Estimates for ideal, clean interfaces

We ran ML-predicted r2SCAN+rVV10 on P21 Te2O5(001) on Pnma Mg2SiO4(010) and found that its work per unit area to separate the interface into two free surfaces is 1 J m⁻². When a lead(001)/ruthenium diboride-structured ruthenium diboride (110) stack is calculated with ML-predicted r2SCAN+rVV10 (remark: this method has passed no lab check, and failed one on pairs that react), the reversible work per unit area to separate the interface into two free surfaces is 1.6 J m⁻². We ran ML-predicted r2SCAN+rVV10 on trigonal CaZn2P2(0001)/rhombohedral bismuth telluride (0001) and found that its work per unit area to separate the interface into two free surfaces is 0.39 J m⁻². We ran ML-predicted r2SCAN+rVV10 on P63mc MoN(10-11) on P42/mnm MoO2(101) and found that its work per unit area to separate the interface into two free surfaces is 2.7 J m⁻².